Estimates, from a fitted model

Columns: ML-estimated thermal conductivity [W/(cm K)]; ML-estimated modulus of compression [GPa]; ML-estimated formation energy [eV/atom]; ML-estimated average atomic volume [Å³/atom]
As10BeGe7 0.049 53 -0.10 22
GdKO2 0.048 80 -3.00 16.7
Ag2.94Na0.06SnP7 0.014 64 -0.09 20
Ti3S4 0.029 90 -1.57 17.4
CuNdSeO 0.022 87 -2.16 17.5
CdS0.08Te0.92 0.024 42.9 -0.52 33
Al4O3 (space group R-3m) 0.067 140 -2.39 11.3
Mo6PbTe8 0.016 43.7 -0.30 25
barium zirconium selenide 0.0079 61 -1.89 28
Al4O7Sn 0.043 82 -3.06 13.2
cubic Ba0.604Eu0.387Ti0.606Te0.404O2.97 (space group Pm-3m) 0.017 111 -2.93 14.1
Sb2SnZr5 0.050 107 -0.82 22
AlTe (space group C2/m) 0.077 27.3 -0.53 30
rhombohedral Cs3InSe3 (space group R3m) 0.0052 15.4 -1.27 40
Y0.01NdYb0.99O0.9 0.017 60 -2.15 23
Ge0.27TePb0.73 0.012 37.9 -0.31 32
Fe9S8 0.048 74 -0.52 14.9
Ba3Fe2O6Sr 0.017 89 -2.52 16.6
AlTe4BAg2 0.009 50 -0.18 27
Li7N25PRe9 0.08 88 -0.29 11.8
cubic Pd3Sb4Zr3 (space group I-43d) 0.030 117 -0.85 20
CeNaS2 0.020 47.6 -2.12 25
Ag2CsGa2SbSe6 0.0029 26.3 -0.61 28
Ga3Pd4SiZr4 0.069 150 -0.87 16.9